These calculated values have been blurred a little, so none is exact

approximate HSE06 gives a Sr atom occupying a Hf site next to the O vacancy in monoclinic HfO2 (remark: the host may rearrange around Sr_Hf–v_O(+2); a lower state of Sr_Hf–v_O(+2) may be missing) a transition level above valence band (+2/0) of 0.7 eV.
approximate HSE06 gives the B_C-B_Si pair in 3C-SiC a ε(+1/0) above the valence band maximum of -0.03 eV.